Machine-learning estimates, not calculations

1. HfZrO4 (Pc), +2 state of the Si interstitial, ordered ferroelectric: ML-predicted HSE06 diffusion barrier 1.72 eV
2. polar orthorhombic HfO2, Y interstitial in the +1 charge state: ML-r2SCAN migration barrier 2.24 eV
3. LaAlO3, diffusing Mn interstitials, q = +2, rhombohedral: surrogate r2SCAN migration energy 1.42 eV
4. BN (P63/mmc), K interstitial, q = +1, hexagonal: estimated r2SCAN kinetic barrier to long-range diffusion 0.28 eV
5. HfSiO4 (I41/amd), Se migration by the vacancy mechanism, zircon-type, on O's site, paired with a vacancy of O, charge +2: surrogate HSE06 rate-limiting migration barrier 2.97 eV
6. Sc2O3, interstitial F atoms with charge +1, bixbyite: surrogate r2SCAN long-range migration barrier 2.16 eV
7. ZrN (Fm-3m), P_N with a neighbouring V_N, rock-salt: estimated r2SCAN hopping barrier for long-range diffusion 4.27 eV
8. CdTe, Zr_int [+4], zinc-blende: ML-estimated r2SCAN energy barrier for diffusion (excluding formation) 1.57 eV
9. Y3Al5O12 (Ia-3d), interstitial In diffusion, garnet, charge +1: estimated HSE06 migration barrier 0.77 eV
10. BAs (F-43m), Cd migration by the interstitial mechanism, zinc-blende, charge +2: surrogate r2SCAN diffusion barrier 1.33 eV
11. 4H-SiC, interstitially diffusing Ca in charge state +2: ML-HSE06 long-range migration barrier 2.49 eV
12. zinc-blende ZnS, Sn in interstitial configuration with charge +4: ML-estimated HSE06 migration energy 1.85 eV
13. monoclinic ZrO₂ (P2₁/c, No. 14), interstitial vanadium diffusion, q=+4: ML-estimated r²SCAN migration barrier 2.21 eV
14. ZnO, mobile interstitial Ti in the +3 charge state, wurtzite: ML-r2SCAN kinetic barrier to long-range diffusion 1.2 eV
15. rhombohedral LiTaO3, As on O moving with a neighbouring V_O, q = +1: ML-estimated r2SCAN activation energy for migration 2.47 eV
16. GaN (P63mc), Ti_int(+4), wurtzite: ML-HSE06 rate-limiting migration barrier 1.73 eV
17. Al2O3 (C2/m), As(O) diffusing via V(O) with charge +1, θ-phase: ML-estimated r2SCAN activation energy for migration 2.88 eV
18. In2O3 (Ia-3), migration of interstitial tin, bixbyite, charge +2: ML-estimated r2SCAN energy barrier for diffusion (excluding formation) 1.42 eV
19. SnO2 (P42/mnm), Sn-site Fe with an adjacent Sn vacancy [-3], rutile: ML-predicted r2SCAN hopping barrier for long-range diffusion 2.87 eV
20. GeO2, As_i in the +1 charge state, α-quartz: ML-predicted r2SCAN kinetic barrier to long-range diffusion 1.09 eV
21. cuprite Cu2O, +1 state of B interstitial: ML-HSE06 activation energy for migration 1.03 eV
22. fluorite-type NiSi2, substitutional Pd on the Si sublattice diffusing with a Si vacancy: estimated r2SCAN activation energy for migration 1.75 eV
23. rutile TiO2, diffusing Ni interstitials carrying total charge +3: estimated HSE06 migration enthalpy 0.9 eV
24. La2O3 (P-3m1), As migration by the interstitial mechanism, hexagonal, charge +5: ML-r2SCAN long-range migration barrier 1.94 eV